# Output of a DFT surrogate for materials that may not exist (not calculations)

[ML-r2SCAN] CsRbSnF6 (space group P312): effective hole mass parallel to the ab plane = 28.0 m₀
[ML-PBEsol] orthorhombic Ir6Fe11Al9La (space group Cmmm): average volume per atom = 13.3 Å³ per atom